According to ML-r2SCAN, TmSc2Hf9 (space group R-3m) has a shear modulus G of 53 GPa.